| compound | space group | system | method | remark | result |
|---|---|---|---|---|---|
| LaInGeSe4 | P21 | (10-1) surface, from the bulk band edges | ML-r2SCAN+rVV10 | - | VBM depth below vacuum 4.95 eV |
| triclinic La8 O24 Sc7 Sr1(001) surface | P-1, No. 2 | - | ML-PBEsol | - | electron work function 5.11 eV |
| monolayer MoTe2 on a Re(0001) electrode | - | - | ML-r2SCAN+rVV10 with HSE06 band edges | this method failed a lab check | n-type SBH 0.60 eV |
| monoclinic Se4 W3 | Cm, No. 8 | neutral vacant selenium site (VSe), Se-rich | ML-r2SCAN | - | E_f 2.85 eV |